# A fitted model's guesses

- Ca3Mg3Zn2 (space group P-62m): ML-DFT-r2SCAN cohesive energy 1.93 eV per atom